Estimates from a network trained on simulations for possibly hypothetical materials.

film of Sc3Si5 on diamond(001)
functional: ML-r²SCAN
interface energy: 3.42 J/m²

film of BaSi on AlN(000-1)
functional: ML-r²SCAN
interface energy: 1.68 J/m²

film of YCo5 on Ge(110)
functional: ML-r²SCAN
interface energy: 0.34 J/m²

CoSn2 on Si(001), with segregated Sb
functional: ML-r²SCAN
interface energy: 0.65 J/m²

film of MoB on β-Ga2O3(001)
functional: ML-r²SCAN
interface energy: 2.34 J/m²

HfSi2 on 6H-SiC(000-1)
functional: ML-r²SCAN
interface energy: 1.72 J/m²

film of PdSn on 6H-SiC(000-1)
functional: ML-r²SCAN
interface energy: 1.68 J/m²

film of V3B2 on Si(001), with Pt segregated at the interface
functional: ML-r²SCAN
interface energy: 0.99 J/m²

V3Si on GaN(000-1)
functional: ML-r²SCAN
interface energy: 0.95 J/m²

PdGe on AlSb(110)
functional: ML-r²SCAN
interface energy: 0.40 J/m²

film of PdZn on InGaAs2(110)
functional: ML-r²SCAN
interface energy: 0.85 J/m²

film of Ru2B3 on H-terminated diamond(111)
functional: ML-r²SCAN
interface energy: 1.24 J/m²

film of Y on AlN(0001)
functional: ML-r²SCAN
interface energy: 0.17 J/m²

film of PdIn on β-Ga2O3(100)
functional: ML-r²SCAN
interface energy: 1.21 J/m²

film of CrP2 on ZnO(000-1)
functional: ML-r²SCAN
interface energy: 0.88 J/m²

film of WIr3 on Ge(111)
functional: ML-r²SCAN
interface energy: 1.09 J/m²

ScB12 on In2AsP(110)
functional: ML-r²SCAN
interface energy: 1.60 J/m²

VN on CdSe(0001)
functional: ML-r²SCAN
interface energy: 0.45 J/m²

Ti3Rh5 on α-Ga2O3(0001)
functional: ML-r²SCAN
interface energy: 0.00 J/m²

film of YIr2 on CdTe(001)
functional: ML-r²SCAN
interface energy: 0.46 J/m²

film of V3Ir on AlGaAs2(001)
functional: ML-r²SCAN
interface energy: 1.32 J/m²

film of ScCu2Ga on diamond(111)
functional: ML-r²SCAN
interface energy: 2.70 J/m²

film of YC2 on BP(110)
functional: ML-r²SCAN
interface energy: 0.64 J/m²

film of ScCo2 on BeTe(001)
functional: ML-r²SCAN
interface energy: 0.57 J/m²